Surrogate-model predictions

According to estimated r2SCAN+rVV10, a Nb3Au(111)/ε-GaSe(0001) stack (remark: this method failed a lab check: work of separation) has a work of separation of 1.58 J/m².

At the estimated r2SCAN+rVV10 level, a bcc W(110)/Hf3AlN(001) stack shows a work of separation of 4.33 J/m².

According to estimated r2SCAN+rVV10, a Ni3Sn4(20-1)/Ge(110) stack (remark: this method failed a lab check: work of separation) has a work of separation of 1.93 J/m².

At the estimated r2SCAN+rVV10 level, P212121 BaGeO3(001) on Cmce LaOS(110) shows a work of separation of 0.93 J/m².

At the estimated r2SCAN+rVV10 level, a Cu(111)/GaGeTe(0001) stack (remark: this method failed a lab check: work of separation) shows a work of separation of 0.68 J/m².

At the estimated r2SCAN+rVV10 level, a Ti2InN(10-10)/SnO2(110) stack (remark: this method failed a lab check: work of separation) shows a work of separation of 2.08 J/m².

At the estimated r2SCAN+rVV10 level, Pnma CoB(110) on I4/mmm In(110) shows a work of separation of 2.54 J/m².

According to estimated r2SCAN+rVV10, R-3m As(0001) on R-3m Bi2Te2S(0001) (remark: this method failed a lab check: work of separation) has a work of separation of 0.28 J/m².

At the estimated r2SCAN+rVV10 level, an Al(100)/ScGe2(021) stack shows a work of separation of 1.89 J/m².

According to estimated r2SCAN+rVV10, a MgCl2(0001)/BaMg2P2(0001) stack has a work of separation of 0.23 J/m².

At the estimated r2SCAN+rVV10 level, a VP(10-10)/Ti2C(100) stack shows a work of separation of 2.63 J/m².

At the estimated r2SCAN+rVV10 level, an AuSn(10-11)/BaAgP(10-10) stack (remark: this method failed a lab check: work of separation) shows a work of separation of 1.06 J/m².

At the estimated r2SCAN+rVV10 level, a Ca3SiO(100)/MgSe2(110) stack shows a work of separation of 2.37 J/m².

At the estimated r2SCAN+rVV10 level, a Pd(100)/GaAs(110) stack (remark: this method failed a lab check: work of separation) shows a work of separation of 2.86 J/m².

According to estimated r2SCAN+rVV10, a Ta(111)/ZrN(100) stack has a work of separation of 3.17 J/m².

According to estimated r2SCAN+rVV10, a MgAg(110)/SrHg(110) stack has a work of separation of 1.48 J/m².

According to estimated r2SCAN+rVV10, R-3 MnTiO3(01-12) on R-3m CdCN2(01-12) has a work of separation of 1.03 J/m².

At the estimated r2SCAN+rVV10 level, Ta(110) bonded to δ-MoN-type MoN(0001) (remark: this method has passed no lab check, and failed one on pairs that react) shows a work of separation of 5.47 J/m².

According to estimated r2SCAN+rVV10, a Hf(0001)/AgYTe2(100) stack (remark: this method failed a lab check: work of separation) has a work of separation of 2.11 J/m².

According to estimated r2SCAN+rVV10, a Ta2C(01-11)/TiN(100) stack has a work of separation of 2.73 J/m².

At the estimated r2SCAN+rVV10 level, a TeO3(01-12)/OsP2(010) stack shows a work of separation of 2.56 J/m².

At the estimated r2SCAN+rVV10 level, Fd-3m Ge(110) on C2/m Ga2O3(100) shows a work of separation of 0.46 J/m².

According to estimated r2SCAN+rVV10, a SrHg(100)/YMg(111) stack has a work of separation of 2.18 J/m².

According to estimated r2SCAN+rVV10, a CaTiO3(001)/trigonal GeO2(10-10) stack has a work of separation of 2.26 J/m².